# Properties predicted by machine learning (not first-principles results)

With ML-hybrid DFT (HSE06), we obtain for CsLiBeCl4 in P21/m an estimated band gap of 7.10 eV.

With ML-HSE06 + spin-orbit coupling, we obtain for InAs/Ga0.375In0.625As, coherently strained to (001)-oriented Zn0.125Cd0.875Se (remark: this method failed a lab check) a hole barrier from the first layer into the second of -0.03 eV.

Calculations on a substitutional Li impurity at the Zn site in zinc metatitanate (ZnTiO3) in R-3 (in the growth that favours it most) with ML-r2SCAN with HSE06 band edges (remark: further charges may be stable) yield a formation energy with Fermi level in mid gap of 0.20 eV.

Calculations on a substitutional Si impurity at the Al site in copper aluminum sulfide (CuAlS2) in P-4m2 with ML-hybrid DFT (HSE06) (remark: further charges may be stable) yield a transition level above valence band (0/-1) of 2.16 eV.

With ML-r2SCAN+rVV10, we obtain for strontium trisulfide (SrS3) in P-421m (remark: without LO-TO splitting) a highest zone-center phonon of 477 cm⁻¹.

With ML-DFT (r2SCAN), we obtain for a (001)-oriented surface of W7TaAs8Si8 in P4mm a surface energy of 0.94 J/m².

Calculations on AlGaGe2 in Immm with ML-DFT (r2SCAN) yield a plasma frequency of 6.12 eV.

With ML-r2SCAN+rVV10, we obtain for C16H8O10Nb2 in I4122 an estimated band gap of 2.11 eV.

Calculations on PbCaNiS4 in Imma with ML-hybrid DFT (HSE06) yield an estimated band gap of 1.04 eV.

Calculations on Cr2O2Te in Pbcn with ML-r2SCAN+rVV10 yield a shear modulus of 57 GPa.

Calculations on Cs2Te2 in P-43m with ML-DFT (r2SCAN) yield a shear modulus of 4.27 GPa.

With ML-DFT (r2SCAN), we obtain for Tl2InGaCu2F16 in C2/m (remark: without LO-TO splitting) a highest zone-center phonon of 594 cm⁻¹.

With ML-DFT (r2SCAN), we obtain for the RuGa/BAs(001) metal-semiconductor junction an interface energy of 0.87 J/m².

Calculations on glassy Ta0.78Si0.22O1.859N0.354 with ML-r2SCAN+rVV10 (remark: a learned potential made the glass) yield a density of 6.89 g/cm³.

Calculations on a substitutional Er impurity at the Ba site in Ba5Te4S in Immm with ML-hybrid DFT (HSE06) (remark: further charges may be stable; 4f levels left out) yield a transition level above valence band (+1/0) of 2.39 eV.

With ML-r2SCAN+rVV10 with HSE06 band edges, we obtain for Fm-3m CoSi2(111) on Fm-3m BaF2(111), fit 2 (remark: this method failed a lab check) an electron barrier of 2.74 eV.

Calculations on the cubic Pt(111)/monoclinic CuAl(001) interface with ML-r2SCAN+rVV10 (remark: this method failed a lab check) yield a work of separation of 4.54 J/m².

With ML-r2SCAN+rVV10 with HSE06 band edges, we obtain for Tl(0001) on Zr-ended CaZrO3(010) (orthorhombic perovskite structure) an electron barrier of 1.99 eV.

Calculations on Ir3Mg in R3c with ML-r2SCAN, from the Fermi surface yield a mean plasma frequency of 4.56 eV.

Calculations on Sr3BaGe4Se8 in Pnnm with ML-r2SCAN+rVV10 yield a bulk modulus of 37.9 GPa.

With ML-r2SCAN+rVV10, we obtain for glassy 53.8B2O3–23.1CaO–23.1ZrO2 (mol%) (remark: a learned potential made the glass) a formation energy of -2.87 eV/atom.

Calculations on a neutral Sn vacancy in Co2Sn3 in Cmcm (Sn-rich) with ML-DFT (r2SCAN) yield a formation energy of 1.36 eV.

Calculations on TiTa3O6 in R-3 (at 300 K) with ML-r2SCAN+U yield an isotopically pure lattice thermal conductivity of 11.2 W/(m K).

Calculations on a (130)-oriented surface of Ir5Co3 in C2/c with ML-DFT (r2SCAN) yield a work function of 5.15 eV.

With ML-DFT (r2SCAN), we obtain for a neutral O vacancy in O7InSi2 in I4/mmm (O-rich) a formation energy of 0.01 eV.

With ML-DFT (r2SCAN), we obtain for glassy 53ZnO–32SnO2–15GeO2 (mol%) (remark: a learned potential made the glass) a static dielectric constant of 13.4.

Calculations on V2Y2CaSi3O12 in I41/acd with ML-DFT (r2SCAN) yield an estimated band gap of 1.36 eV.

Calculations on glassy 71.7La2O3–17Ta2O5–11.3HfO2 (mol%) with ML-r2SCAN+rVV10 (remark: a learned potential made the glass) yield a formation energy of -3.64 eV/atom.

Calculations on Mn2SrB6 in Immm with ML-DFT (r2SCAN) yield a shear modulus of 154 GPa.

Calculations on a neutral O vacancy in Cu2YO4 in I41/a (O-rich) with ML-DFT (r2SCAN) yield a formation energy of 2.69 eV.

With ML-r2SCAN+rVV10 with HSE06 band edges, we obtain for single-layer PdSe2 on a TiC(100) electrode (remark: this method failed a lab check) an electron barrier of 0.93 eV.

With ML-DFT (r2SCAN), we obtain for the Gd5Si3/InAlAs2(001) metal-semiconductor junction an interface energy of -0.99 J/m².